Estimates for ideal, clean interfaces

| crystal | theory | remark | work of separation [J/m²] |
|---|---|---|---|
| α-Ta (110) with a cubic LaPt2 (110) overlayer | ML-r²SCAN+rVV10 | - | 3.86 |
| R-3m PdCoO2(0001) on Pm-3m HoTl(110) | ML-r²SCAN+rVV10 | - | 4.71 |
| P21/c MoO2(010) on R-3m Ba3P2O8(0001) | ML-r²SCAN+rVV10 | this method failed a lab check: work of separation | 0.66 |
| Pm-3n Nb3Au(110) on P63/mmc Ti(10-11) | ML-r²SCAN+rVV10 | - | 4.44 |
| B3 BeTe (110) with a full-Heusler Co2FeAl (111) overlayer | ML-r²SCAN+rVV10 | this method failed a lab check: work of separation | 1.77 |
| tetragonal Ba2OTe (001) with a tetragonal Hf3Ge2 (100) overlayer | ML-r²SCAN+rVV10 | this method failed a lab check: work of separation | 1.15 |
| I4/mmm La2BiO2(103) on Pm-3m PrCd(110) | ML-r²SCAN+rVV10 | - | 1.35 |
| monoclinic Ta6S (001) with a cubic ScB12 (110) overlayer | ML-r²SCAN+rVV10 | - | 5.03 |
| I222 Ag2BaSnSe4(001) on Fm-3m Cs2PtCl6(100) | ML-r²SCAN+rVV10 | - | 0.28 |
| NaCl-type NdTe (100) with a marcasite-type NiSb2 (010) overlayer | ML-r²SCAN+rVV10 | - | 1.13 |
| scheelite-type SrZnF4 (101) with an orthorhombic Cu3Ge (001) overlayer | ML-r²SCAN+rVV10 | this method failed a lab check: work of separation | 0.73 |
| Sr (001) on top of VB (101) (CrB structure) | ML-r²SCAN+rVV10 | this method has passed no lab check, and failed one on pairs that react | 1.95 |
| Pm-3m Fe4N(111) on P-31c Ti6O(0001) | ML-r²SCAN+rVV10 | - | 5.44 |
| α-Tl (0001) with a cubic Nb3Pt (110) overlayer | ML-r²SCAN+rVV10 | - | 2.23 |
| bct In (001) with a tetragonal VNi3 (001) overlayer | ML-r²SCAN+rVV10 | - | 2.88 |
| tetragonal CoPt (100) with a trigonal Sc2C (10-10) overlayer | ML-r²SCAN+rVV10 | - | 3.42 |